Ag₃Fe(CN)₆ (silver ferricyanide) [P3̄1m] | ML-r²SCAN shifted to the HSE06 gap | refractive index for 589 nm light polarised normal to the c axis: 1.86